Surrogate-model predictions

Compound & Method & Remark & Separation work [J/m2] \\
\hline
cubic ThO$_2$(110) covered by B2 NdCd(100) & ML-r2SCAN+rVV10 & this method failed a lab check: work of separation & 1.75 \\
orthorhombic Ba$_2$ZnSb$_2$(011) covered by cubic LuRh$_2$(110) & ML-r2SCAN+rVV10 & this method failed a lab check: work of separation & 2.06 \\
P63/mmc Ti2InN(0001) on Fm-3m PbSe(100) & ML-r2SCAN+rVV10 & this method failed a lab check: work of separation & 3.13 \\
P-Ti$_3$AlC(111) covered by hexagonal Tm(0001) & ML-r2SCAN+rVV10 & - & 3.75 \\
P-3m1 Cs2PtC2(10-10) on R3m MoS2(0001) & ML-r2SCAN+rVV10 & - & 0.33 \\
CrSi2-type NbGe$_2$(10$\bar{1}$1) covered by CdI2-type PdTe$_2$(0001) & ML-r2SCAN+rVV10 & - & 1.55 \\
rhombohedral NaHF$_2$(01$\bar{1}$2) covered by full-Heusler Co$_2$MnGe(110) & ML-r2SCAN+rVV10 & this method failed a lab check: work of separation & 0.49 \\
hexagonal Ti$_2$AlC(0001) covered by orthorhombic SrSn(001) & ML-r2SCAN+rVV10 & - & 2.06 \\
Pm-3m NdZn(111) on Fm-3m Cu(100) & ML-r2SCAN+rVV10 & - & 2.65 \\
trigonal Ge$_2$Sb$_2$Te$_5$(0001) covered by hexagonal TaS$_2$(0001) & ML-r2SCAN+rVV10 & this method failed a lab check: work of separation & 0.35 \\
tetragonal Nb$_5$Si$_3$(110) covered by cubic LaPb$_3$(110) & ML-r2SCAN+rVV10 & - & 2.49 \\
matlockite-type CaHBr(001) covered by cubic CoAl(100) & ML-r2SCAN+rVV10 & this method failed a lab check: work of separation & 0.89 \\
hexagonal PtSn(10$\bar{1}$0) covered by rhombohedral B$_{13}$C$_2$(01$\bar{1}$2) & ML-r2SCAN+rVV10 & - & 2.62 \\
tetragonal Ba$_2$PbO$_4$(001) covered by trigonal SnS$_2$(0001) & ML-r2SCAN+rVV10 & - & 0.42 \\
orthorhombic V$_6$Si$_5$(110) covered by tetragonal Ta$_2$B(101) & ML-r2SCAN+rVV10 & - & 4.78 \\
cubic MgAu(100) covered by α-Co$_2$Si(100) & ML-r2SCAN+rVV10 & - & 3.31 \\
Im-3m V(111) on P63/mmc PdTe(10-10) & ML-r2SCAN+rVV10 & - & 3.33 \\
tetragonal ZrH$_2$(101) covered by hexagonal Tc(10$\bar{1}$0) & ML-r2SCAN+rVV10 & - & 3.39 \\
rhombohedral BaNiF$_6$(11$\bar{2}$0) covered by cubic Ge(111) & ML-r2SCAN+rVV10 & - & 1.76 \\
I4/mmm Ba2ZrS4(001) on Fm-3m Rb2SnCl6(100) & ML-r2SCAN+rVV10 & - & 0.25 \\
chalcopyrite CuAlTe$_2$(110) covered by cubic LuPd(110) & ML-r2SCAN+rVV10 & this method failed a lab check: work of separation & 1.61 \\
rhombohedral CuInO$_2$(01$\bar{1}$2) covered by cubic TiW(110) [bcc (110)] & ML-r2SCAN+rVV10 & this method failed a lab check: work of separation & 3.12 \\
face-centered cubic Pd(100) covered by tetragonal Nb$_3$Si$_2$(100) & ML-r2SCAN+rVV10 & - & 4.78 \\
α-GaF$_3$(01$\bar{1}$2) covered by cubic antiperovskite K$_3$OI(110) & ML-r2SCAN+rVV10 & - & 0.61 \\